Crystal & Space group & Method & Formation energy [eV per atom] \\
\hline
tetragonal Y$_{5}$Ru$_{4}$Zn & No. 123 & ML-r²SCAN & -0.34 \\